KBeInF6 [P2_1/m, #11] / ML-r²SCAN / electron effective mass 0.7 m_0
C16H9N3O2 [Cc, #9] / ML-r2SCAN+rVV10 / electron effective mass 7 m_0
C4H5O3F3 [P-1, #2] / ML-r2SCAN+rVV10 / electron effective mass 5 m_0
Sr2Al2SiO7 [P2_1, #4] / ML-r²SCAN / electron effective mass 0.5 m_0